Estimated by a model fitted to DFT

crystal & symmetry & system & functional & migration barrier [eV] \\
\hline
ZrO2 & P21/c & vacancy-assisted diffusion of substitutional chlorine on oxygen sites, monoclinic, q=-1 & estimated r²SCAN & 2.84 \\
SiC & P63mc & vacancy-assisted diffusion of substitutional nickel on silicon sites, 4H, q=-2 & estimated r²SCAN & 3.41 \\